Learned estimates of DFT results for materials that may not exist (not calculations)

Q: What does ML-r2SCAN, quasi-harmonic to first order give for Cd2O3Sr (Cmc2_1)?
A: The average linear CTE at 300 K (r2SCAN) is 3.6 ppm/°C.

Task: estimate the ML-r²SCAN result for amorphous Si28.9La7.2Al1.9O42.7N19.2 (remark: a learned potential made the glass).
Answer: estimated Eg (with band tails) 3.37 eV

Q: What does ML-r2SCAN+rVV10 with HSE06 band edges give for the TaN (110)–1L-α-In2Se3 (tetrahedral In down) interface (remark: this method failed a lab check)?
A: The electron Schottky barrier is 0.47 eV.

Q: What does ML-r2SCAN with HSE06 band edges give for CuS/4H-SiC (000-1) (remark: this method failed a lab check)?
A: The electron Schottky barrier is 1.21 eV.

Task: estimate the ML-r2SCAN with HSE06 band edges result for Tm_Ca in calcium stannate (Pnma) (remark: further charges may be stable; 4f levels left out).
Answer: trap level Et − Ev (+1/0) 4.14 eV

Q: What does ML-r2SCAN+U give for AlHfMoO6 (P4_2nm) (remark: without LO-TO splitting)?
A: The highest optical phonon frequency at Γ is 850 cm⁻¹.

Task: estimate the ML-r²SCAN result for V3Ir/AlN (000-1).
Answer: interface energy 2.82 J m⁻²

Task: estimate the ML-r²SCAN result for MoO6Tl2 (P321).
Answer: electronic dielectric permittivity εel (r2SCAN meta-GGA) 7.02

Task: estimate the ML model of a dielectric-dependent hybrid+SOC result for β-Al1.5In0.5O3/β-Ga2O3 on β-Al0.25In0.25Ga1.5O3(010) (remark: this method failed a lab check).
Answer: valence band lineup (β-Al1.5In0.5O3 measured from β-Ga2O3) -0.26 eV

Task: estimate the ML-r2SCAN+rVV10 result for Bi4K6LaS12Y (P-1) (calculated at 300 K).
Answer: κL (isotopically pure) 1.23 W/mK

Q: What does ML-r²SCAN give for a (101) slab of CaFO3V (Pnma) (from the bulk band edges)?
A: The E_vac − E_VBM is 7.85 eV.

Task: estimate the ML-RPBE result for a (101) slab of Bi12Se12Sn5Te3 (Pmm2).
Answer: RPBE ΔE_ads(*H) 0.38 eV

Task: estimate the ML model of a dielectric-dependent hybrid+SOC result for the junction between LaInO3 and BaTiO3, strained to SrTiO3 (001) (remark: this method failed a lab check).
Answer: conduction band lineup (BaTiO3 measured from LaInO3) -1.77 eV

Q: What does ML-r2SCAN+rVV10 with HSE06 band edges give for cubic ZnS (110) covered by hexagonal WN (10-10) (remark: this method failed a lab check)?
A: The electron Schottky barrier is 1.74 eV.

Task: estimate the ML-r2SCAN+U result for As2MoO7 (P2_1/c).
Answer: effective mass of electrons 4.1 mₑ

Task: estimate the ML-r2SCAN+rVV10 result for C12H20MnN6O8Se2 (C2/m).
Answer: effective hole mass 16.1 mₑ